Estimates, from a fitted model

Columns: ML-estimated highest optical mode frequency [cm-1]; ML-estimated melting point T_m [K]; ML-estimated linear thermal expansion coefficient [10⁻⁶ K⁻¹]; ML-estimated thermal conductivity [W/(cm K)]; ML-estimated formation enthalpy [eV/atom]
Pnma Rb3NiO2, 530, 991, 27, 0.0113, -1.20
Dy0.83Nd0.17PPd3, 320, 1548, 12, 0.095, -1.02
Gd3Sc5S12, 370, 1761, 11, 0.0165, -2.25
Be0.99Cu0.01F2, 990, 755, 19, 0.078, -3.51
NaLu4SbC8N14, 2100, 1253, 8, 0.0364, -0.57
GaHgC4N4, 2300, 436, 11, 0.0271, 0.34
SrCr2S4, 380, 1658, 11, 0.0241, -1.33
KMnI3O3F12, 770, 544, 26, 0.0071, -1.78
BaTiP1.6Nb0.4O8, 1200, 1564, 7.0, 0.0203, -3.01
YSbO4, 760, 2086, 7.5, 0.056, -2.70
Cs2ReI6, 190, 875, 35, 0.0055, -0.88
Cl0.1Y0.9FeF6, 670, 976, 15, 0.0242, -3.29
TiCl, 330, 1198, 22, 0.0407, -1.34
LaAlP0.4Ge0.6, 400, 1721, 14, 0.0338, -0.91
Ge3V10, 280, 2065, 9, 0.161, -0.35
Sr3Fe3Se7, 250, 1347, 16, 0.0157, -1.25